Machine-learning estimates (not first-principles results).

Task: estimate the ML-r2SCAN+rVV10 result for a Sb2Se3(100) (Pnma)/GdGaO3(100) (Pnma) stack (remark: this method failed a lab check).
Answer: work of separation W_sep 0.51 J/m²

Q: What does ML-r2SCAN+rVV10 give for P42/nmc Zn3P2(001) on R-3 BaSnF6(11-20) (remark: this method failed a lab check)?
A: The work of separation W_sep is 0.38 J/m².

Q: What does ML-r2SCAN+rVV10 give for a ZrC(100) (Fm-3m)/Na2Te(110) (Fm-3m) stack, fit 3 (remark: this method failed a lab check)?
A: The work of separation W_sep is 0.50 J/m².

Q: What does ML-r2SCAN+rVV10 give for a W(110) (Im-3m)/LaAlO3(110) (Pm-3m) stack (remark: this method failed a lab check)?
A: The work of separation W_sep is 1.95 J/m².

Task: estimate the ML-r2SCAN+rVV10 result for a Th3P4(110) (I-43d)/BN(0001) (P63/mmc) stack (remark: this method failed a lab check).
Answer: work of separation W_sep 0.31 J/m²

Q: What does ML-r2SCAN+rVV10 give for a PdS(110) (P42/m)/Mo2N(101) (I41/amd) stack, fit 4 (remark: this method failed a lab check)?
A: The work of separation W_sep is 3.48 J/m².

Task: estimate the ML-r2SCAN+rVV10 result for a MoS2(0001) (P63/mmc)/SrCuAs(0001) (P63/mmc) stack, fit 2 (remark: this method failed a lab check).
Answer: work of separation W_sep 0.84 J/m²

Q: What does ML-r2SCAN+rVV10 give for an In(110) (I4/mmm)/LaGa2(0001) (P6/mmm) stack (remark: this method failed a lab check)?
A: The work of separation W_sep is 2.12 J/m².

Task: estimate the ML-r2SCAN+rVV10 result for a Ga2AsP(100) (P-4m2) [zincblende (110)]/SiO2(10-11) (P3221) stack, fit 3 (remark: this method failed a lab check).
Answer: work of separation W_sep 1.57 J/m²

Q: What does ML-r2SCAN+rVV10 give for Fd-3m LiGa(110) on I4/mcm SrS2(001) (remark: this method failed a lab check)?
A: The work of separation W_sep is 2.06 J/m².

Task: estimate the ML-r2SCAN+rVV10 result for a Hf3AlN(001) (Cmcm)/SnS2(0001) (P-3m1) stack (remark: this method failed a lab check).
Answer: work of separation W_sep 3.38 J/m²

Task: estimate the ML-r2SCAN+rVV10 result for an Ir(111) (Fm-3m)/Li3Sb(111) (Fm-3m) stack (remark: this method failed a lab check).
Answer: work of separation W_sep 1.90 J/m²

Task: estimate the ML-r2SCAN+rVV10 result for a Sn(101) (I41/amd)/WN(0001) (P-6m2) stack, fit 2 (remark: this method failed a lab check).
Answer: work of separation W_sep 3.43 J/m²

Task: estimate the ML-r2SCAN+rVV10 result for P4/nmm HfSiS(001) on Im-3m Mo(110), fit 3 (remark: this method failed a lab check).
Answer: work of separation W_sep 2.19 J/m²

Q: What does ML-r2SCAN+rVV10 give for Fm-3m NaBr(100) on Pmc21 AlInN2(100) [wurtzite (11-20)] (remark: this method failed a lab check)?
A: The work of separation W_sep is 0.80 J/m².

Task: estimate the ML-r2SCAN+rVV10 result for P4/nmm Ba2OTe(001) on P41212 SiO2(100) (remark: this method failed a lab check).
Answer: work of separation W_sep 1.49 J/m²

Q: What does ML-r2SCAN+rVV10 give for a PtSb(10-10) (P63/mmc)/Er2O2Se(0001) (P-3m1) stack (remark: this method failed a lab check)?
A: The work of separation W_sep is 0.44 J/m².

Task: estimate the ML-r2SCAN+rVV10 result for Fm-3m GeTe(100) on Fd-3m C(100) (remark: this method failed a lab check).
Answer: work of separation W_sep 2.60 J/m²

Q: What does ML-r2SCAN+rVV10 give for a TiSi2(010) (Cmcm)/HgCdO2(11-1) (C2/m) stack (remark: this method failed a lab check)?
A: The work of separation W_sep is 2.88 J/m².

Q: What does ML-r2SCAN+rVV10 give for I4/mmm NbPd3(001) on Im-3m Na(110) (remark: this method failed a lab check)?
A: The work of separation W_sep is 1.63 J/m².

Q: What does ML-r2SCAN+rVV10 give for a CuAu(110) (P4/mmm)/ZnS(110) (F-43m) stack, fit 4 (remark: this method failed a lab check)?
A: The work of separation W_sep is 1.02 J/m².

Q: What does ML-r2SCAN+rVV10 give for a PbClF(001) (P4/nmm)/ZnO(11-20) (P63mc) stack (remark: this method failed a lab check)?
A: The work of separation W_sep is 0.91 J/m².

Task: estimate the ML-r2SCAN+rVV10 result for an AlTaO4(010) (Pbcn)/PbSe(110) (Fm-3m) stack (remark: this method failed a lab check).
Answer: work of separation W_sep 0.56 J/m²

Task: estimate the ML-r2SCAN+rVV10 result for a LaMg3(111) (Fm-3m)/YAlO3(110) (Pnma) stack (remark: this method failed a lab check).
Answer: work of separation W_sep 1.72 J/m²

Task: estimate the ML-r2SCAN+rVV10 result for a MgBr2(0001) (P-3m1)/RuGa2(111) (Fddd) stack (remark: this method failed a lab check).
Answer: work of separation W_sep 0.22 J/m²

Q: What does ML-r2SCAN+rVV10 give for a Zr2N2S(0001) (P63/mmc)/SrTiN2(001) (P4/nmm) stack (remark: this method failed a lab check)?
A: The work of separation W_sep is 1.06 J/m².

Task: estimate the ML-r2SCAN+rVV10 result for a W2C(010) (Pbcn)/CaGe2O5(100) (P-1) stack (remark: this method failed a lab check).
Answer: work of separation W_sep 2.73 J/m²

Task: estimate the ML-r2SCAN+rVV10 result for a ZnF2(110) (P42/mnm)/HfB2(10-11) (P6/mmm) stack, fit 3 (remark: this method failed a lab check).
Answer: work of separation W_sep 1.48 J/m²

Q: What does ML-r2SCAN+rVV10 give for Fm-3m Pb(100) on I41/a CaWO4(112), fit 3 (remark: this method failed a lab check)?
A: The work of separation W_sep is 0.36 J/m².

Q: What does ML-r2SCAN+rVV10 give for Fm-3m Pt(110) on R-3m Al4C3(0001), fit 2 (remark: this method failed a lab check)?
A: The work of separation W_sep is 2.58 J/m².

Task: estimate the ML-r2SCAN+rVV10 result for an AlTi4N3(0001) (P63/mmc)/ZrO2(111) (Fm-3m) stack (remark: this method failed a lab check).
Answer: work of separation W_sep 2.56 J/m²

Task: estimate the ML-r2SCAN+rVV10 result for C2/m Gd3BiO3(100) on I-42d AgAlS2(101) (remark: this method failed a lab check).
Answer: work of separation W_sep 1.29 J/m²